Properties predicted by machine learning for materials that may not exist (not first-principles results).

When WMo2Te6 (P-6m2) is calculated with ML-r2SCAN, the polaron mass for electrons is 0.66 m_e.